Surrogate-model predictions

* bixbyite indium oxide, I diffusing interstitially, q = +3: estimated DFT-r2SCAN migration barrier 1.46 eV
* HZO in Pc, monoclinic, La-P pair (La_Zr–P_O), ordered alloy phase: ML-predicted DFT-HSE06 binding energy of the complex (La_Zr[−1] + P_O[+1] → (La_Zr–P_O)[0], energy released on pairing) 0.58 eV
* wurtzite gallium nitride, Nb-O pair (Nb_Ga–O_N): surrogate DFT-HSE06 (remark: shallow levels aren't counted) E(+2/+1) - E_VBM 1.94 eV
* diamond (carbon), N-Mn pair (N_C–Mn_i): estimated DFT-HSE06 (remark: shallow levels aren't counted) E(+2/+1) - E_VBM 1.04 eV
* La2O3 in P-3m1, Lu migration by the interstitial mechanism, hexagonal, charge +1: ML-estimated DFT-r2SCAN migration barrier 1.22 eV
* GeO2 in P3121, B migration by the interstitial mechanism, α-quartz, charge +3: estimated DFT-r2SCAN migration barrier 0.88 eV
* w-aluminum nitride, As-Se pair (As_N–Se_N): ML-DFT-HSE06 binding energy of the complex (As_N[+1] + Se_N[+1] → (As_N–Se_N)[+2], energy released on pairing) -0.14 eV
* corundum alumina, As diffusing interstitially, q = +1: ML-predicted DFT-r2SCAN migration barrier 2.02 eV
* m-hafnium oxide, Zr-Cr pair (Zr_Hf–Cr_i): estimated DFT-HSE06 (remark: shallow levels aren't counted) E(+4/+3) - E_VBM 1.11 eV
* 4H-SiC in P63mc, Mg on Si's site next to S on C's site: surrogate DFT-HSE06 binding energy of the complex (EF at midgap, energy released on pairing) 2.67 eV
* magnesium oxide in Fm-3m, cubic, Te-F pair (Te_O–F_i): ML-estimated DFT-HSE06 (remark: shallow levels aren't counted) E(+3/+2) - E_VBM 0.93 eV
* monoclinic ZrO2 in P21/c, Be on Zr's site next to interstitial H: ML-predicted DFT-HSE06 (remark: shallow levels aren't counted) E(+1/−1) - E_VBM 1.19 eV
* beta-gallium oxide in C2/m, monoclinic, S-Cr pair (S_O–Cr_i): ML-predicted DFT-HSE06 binding energy of the complex (S_O[0] + Cr_i[+3] → (S_O–Cr_i)[+3], energy released on pairing) -0.01 eV
* low quartz (silica), Zn-Li pair (Zn_Si–Li_i): surrogate DFT-HSE06 binding energy of the complex (EF at the CBM, energy released on pairing) 0.78 eV
* diamond cubic silicon in Fd-3m, cubic, As-Na pair (As_Si–Na_i): surrogate DFT-HSE06 (remark: shallow levels aren't counted) E(+2/0) - E_VBM 0.87 eV
* wurtzite zinc oxide in P6_3mc, hexagonal, As-Mg pair (As_O–Mg_Zn): estimated DFT-HSE06 binding energy of the complex (EF at midgap, energy released on pairing) -0.11 eV
* bulk 2H-molybdenum disulfide, Ag diffusing interstitially, q = +2: estimated DFT-r2SCAN migration barrier 0.65 eV
* ZB gallium arsenide, Ca-Si pair (Ca_Ga–Si_As): surrogate DFT-HSE06 binding energy of the complex (Ca_Ga[−1] + Si_As[−1] + h⁺ → (Ca_Ga–Si_As)[−1], energy released on pairing) -0.04 eV
* BN in F-43m, Sr on B's site next to Ta on B's site: ML-DFT-HSE06 (remark: shallow levels aren't counted) E(−1/−2) - E_VBM 5.78 eV
* zinc blende gallium antimonide in F-43m, cubic, N-Sb pair (N_i–Sb_i): estimated DFT-HSE06 binding energy of the complex (neutral pair from neutral constituents, energy released on pairing) 1.44 eV
* zircon-type hafnium silicate, Bi diffusing interstitially, q = +1: estimated DFT-r2SCAN migration barrier 0.39 eV
* Si2N2O in Cmc21, Pt migration by the interstitial mechanism, orthorhombic, charge +2: ML-predicted DFT-HSE06 migration barrier 0.99 eV